This document contains no calculations or measurements, only machine-learned estimates of what each named method would give. Some random noise has been added.

For the segregation energy (dopant energy at the best interface site minus that inside the semiconductor) for the O_i defect at the boundary between silicon(111) and a film of titanium aluminide (remark: an idealized interface), the ML-estimated DFT (r2SCAN) value is -0.94 eV.
Evaluating the segregation energy (best interface site versus semiconductor bulk, negative values favour pile-up) for a single niobium interstitial at the AuCu/germanium(110) interface (remark: an idealized interface) with ML-estimated DFT (r2SCAN) gives about -1.9 eV.
With the ML-estimated DFT (r2SCAN) functional, the interface segregation energy (lowest-energy interface site minus semiconductor bulk site) for magnesium on silicon(100) with one fluorine atom in an interstitial position at the interface (remark: an idealized interface) works out to -3.09 eV.
In ML-estimated DFT (r2SCAN), the interface segregation energy (lowest-energy interface site minus semiconductor bulk site) associated with the iridium monosilicide/silicon(110) heterointerface hosting the niobium interstitial (remark: an idealized interface) is -1.4 eV.
The entry for silicon substituting for Ge at the interface between V3Ge and germanium(110) (remark: an idealized interface) records the ML-estimated DFT (r2SCAN) dopant segregation energy (best interface site relative to the semiconductor interior, negative if the interface is preferred) as -0.6 eV.
Going by ML-estimated DFT (r2SCAN), the segregation energy for the Cu_i defect at an interface site in the Au3Cu/silicon(100) stack (remark: an idealized interface) should be about -1.2 eV.
Modelling an interstitial gold atom at the silicon(100) face beneath a layer of Hf2Cu (remark: an idealized interface) with ML-estimated DFT (r2SCAN), one finds that the interface segregation energy is -3.47 eV.
Using ML-estimated DFT (r2SCAN), we find that the segregation energy (best interface site versus semiconductor bulk, negative values favour pile-up) for carbon substituting for Ge at an interface site in the silver (fcc)/germanium(110) stack (remark: an idealized interface) is 0.20 eV.
The entry for cadmium on germanium(100) with the platinum interstitial at the interface (remark: an idealized interface) records the ML-estimated DFT (r2SCAN) energy of segregation (dopant at the optimal interface site minus dopant in the semiconductor) as -2.08 eV.
The interfacial dopant segregation energy obtained with ML-estimated DFT (r2SCAN) for Ir2Si on germanium(111) with the manganese interstitial at the interface (remark: an idealized interface) is -2.7 eV.
The ML-estimated DFT (r2SCAN) functional places the segregation energy (dopant energy at the best interface site minus that inside the semiconductor) for the zirconium/germanium(111) heterointerface hosting carbon occupying one Ge site (remark: an idealized interface) at about -1.4 eV.
Estimated segregation energy (minimum dopant energy over interface sites minus its energy within the semiconductor) for an extra copper atom between lattice sites at the silicon(111) face beneath a layer of ScPt3 (remark: an idealized interface) (ML-estimated DFT (r2SCAN)): about -1.56 eV.
